formula & method & remark & ideal work of separation (W$_{sep}$) [J/m^2] \\
\hline
film of Ta(110) on Hf-terminated HfB$_2$(0001) (aluminium diboride structure) & ML-r²SCAN+rVV10 & this method failed a lab check & 4.86 \\
film of Pt(001) on HfN(110) (rock salt structure) & ML-r²SCAN+rVV10 & this method failed a lab check & 4.72 \\
film of K(110) on Al$_2$O$_3$(01$\bar{1}$2) (corundum structure) & ML-r²SCAN+rVV10 & this method failed a lab check & 0.57 \\
film of Cu$_3$Au(111) on LaScO$_3$(100) (orthorhombic perovskite structure) & ML-r²SCAN+rVV10 & this method failed a lab check & 1.12 \\
film of K(110) on Bi$_2$O$_3$(010) (bismite structure) & ML-r²SCAN+rVV10 & this method failed a lab check & 0.60 \\
film of CuZn(110) on Al-terminated AlB$_2$(0001) (aluminium diboride structure) & ML-r²SCAN+rVV10 & this method failed a lab check & 2.50 \\
film of Ni(111) on Na$_2$O(111) (antifluorite structure) & ML-r²SCAN+rVV10 & this method failed a lab check & 0.62 \\
Pt(111) on B-ended AlB2(10−14) (aluminium diboride structure) & ML-r²SCAN+rVV10 & this method failed a lab check & 4.09 \\